the LaNi3/CdSe (0001) interface was studied in ML-r2SCAN with HSE06 band edges (remark: this method failed a lab check), where its φBn equals -0.6 eV.
the V2Ga5/GaP (110) interface was studied in ML-r2SCAN with HSE06 band edges (remark: this method failed a lab check), where its φBn equals 1.3 eV.
Within ML-r2SCAN with HSE06 band edges, the TiRu/AlGaAs2 (001) interface (remark: this method failed a lab check) is found to have a φBn of 0.9 eV.
the TiZn3/ZnO (000-1) interface was studied in ML-r2SCAN with HSE06 band edges (remark: this method failed a lab check), where its φBn equals 0.3 eV.